A fitted model's guesses.

V3RuSi8 [P4/mmm] / ML-PBEsol / estimated band gap: 0.00 eV
Na2TiNb3Al5O15 [Ima2, #46] / ML-r2SCAN / estimated band gap: 1.07 eV